{"formula": "Pb2Ca3Li10Br20", "sg": "No. 2", "xc": "ML-r²SCAN", "electron effective mass m* [m_e]": 1.47}